Learned estimates of DFT results for real and hypothetical materials (not first-principles results).

GaN(0001) with a TaNi2 overlayer
functional: ML-r2SCAN meta-GGA
areal energy density of the interface: 1.6 J m⁻²

InAlP2(001) with a ZrRu overlayer
functional: ML-r2SCAN meta-GGA
areal energy density of the interface: 0.3 J m⁻²

AlGaN2(0001) with a Zr2Ga overlayer
functional: ML-r2SCAN meta-GGA
areal energy density of the interface: -0.8 J m⁻²

GaN(10-10) with a ZrCu5 overlayer
functional: ML-r2SCAN meta-GGA
areal energy density of the interface: 0.5 J m⁻²